Output of a DFT surrogate for materials that may not exist (not calculations).

AgNdO2 (P63/mmc) by ML-DFT (r2SCAN) => hole eff. mass (c direction) 3.3 mₑ
orthorhombic Rb3PbCl5 (rubidium lead chloride) (Pnma) by ML-r2SCAN+rVV10 => hole eff. mass (c direction) 8.9 mₑ
trigonal AgTa(AsO4)2 (P-3m1) by ML-DFT (r2SCAN) => hole eff. mass (c direction) 7.3 mₑ
orthorhombic KTaV2O8 (potassium tantalum vanadium oxide) (Pnma) by ML-DFT (r2SCAN) => hole eff. mass (c direction) 13.5 mₑ
monoclinic Rb2HfSeO6 (C2/c) by ML-DFT (r2SCAN) => hole eff. mass (c direction) 4.7 mₑ
tetragonal Cs2CaI4 (cesium calcium iodide) (I4/mmm) by ML-r2SCAN+rVV10 => hole eff. mass (c direction) 3.4 mₑ
tetragonal Eu2WO6 (europium tungsten oxide) (P42/mnm) by ML-DFT (r2SCAN) => hole eff. mass (c direction) 4.1 mₑ
orthorhombic CuTe2F11 (Ima2) by ML-DFT (r2SCAN) => hole eff. mass (c direction) 12.1 mₑ
ZnGeSe (Pmn21) by ML-r2SCAN+rVV10 => hole eff. mass (c direction) 0.55 mₑ
tetragonal K2SrBiH (potassium strontium bismuth hydride) (P4/mmm) by ML-r2SCAN+rVV10 => hole eff. mass (c direction) 1.52 mₑ
trigonal ordered MgSe0.5S0.5 (P3m1) by ML-DFT (r2SCAN) => hole eff. mass (c direction) 3.7 mₑ
triclinic Cs2Rb2SnAs3H3 (P-1) by ML-r2SCAN+rVV10 => hole eff. mass (c direction) 1.87 mₑ
SrH4P2O6 (P-1) by ML-r2SCAN+rVV10 => hole eff. mass (c direction) 7.3 mₑ
hexagonal Ca3Sn2S7 (calcium tin sulfide) (P63) by ML-r2SCAN+rVV10 => hole eff. mass (c direction) 1.64 mₑ
orthorhombic RaCaCdSb2 (radium calcium cadmium antimonide) (Cmc21) by ML-r2SCAN+rVV10 => hole eff. mass (c direction) 0.36 mₑ
PmCu2Ge2Pb2S8 (P21/c) by ML-DFT (r2SCAN) => hole eff. mass (c direction) 2.10 mₑ
BaAgAlSe3 (Pnma) by ML-r2SCAN+rVV10 => hole eff. mass (c direction) 1.84 mₑ
orthorhombic Zn2Ti2GeO7 (Cmcm) by ML-DFT (r2SCAN) => hole eff. mass (c direction) 2.13 mₑ
Se6H4AlO2Cl (C2/c) by ML-r2SCAN+rVV10 => hole eff. mass (c direction) 1.33 mₑ
trigonal KFe(SeO3)2 (P-3m1) by ML-r2SCAN+U => hole eff. mass (c direction) 8.4 mₑ
trigonal KLi2TaI3Br3 (P-3m1) by ML-r2SCAN+rVV10 => hole eff. mass (c direction) 9.4 mₑ
rhombohedral Sr3Ni5O8 (strontium nickel oxide) (R-3m) by ML-r2SCAN+U => hole eff. mass (c direction) 2.13 mₑ
orthorhombic MgMo2O4 (magnesium molybdenum oxide) (Pmmn) by ML-r2SCAN+U => hole eff. mass (c direction) 4.0 mₑ
Ba6CdHg2Se9 (C2/c) by ML-r2SCAN+rVV10 => hole eff. mass (c direction) 1.65 mₑ
orthorhombic Tl2Bi6H2SeCl4O11 (Cmc21) by ML-DFT (r2SCAN) => hole eff. mass (c direction) 3.4 mₑ
rhombohedral FrRbF6 (francium rubidium fluoride) (R-3m) by ML-DFT (r2SCAN) => hole eff. mass (c direction) 7.6 mₑ
trigonal Dy2O2Se (P-3m1) by ML-DFT (r2SCAN) => hole eff. mass (c direction) 5.9 mₑ
TiW2O8 (P-1) by ML-DFT (r2SCAN) => hole eff. mass (c direction) 3.6 mₑ
NdVO4 (I41/amd) by ML-DFT (r2SCAN) => hole eff. mass (c direction) 5.8 mₑ
rhombohedral BiNb3(PO4)6 (R3) by ML-DFT (r2SCAN) => hole eff. mass (c direction) 11.3 mₑ
tetragonal K6Hf2PtI6Cl12 (I4/mmm) by ML-r2SCAN+rVV10 => hole eff. mass (c direction) 1.36 mₑ
monoclinic Na2LiAgGeTe4 (P21) by ML-r2SCAN+rVV10 => hole eff. mass (c direction) 0.75 mₑ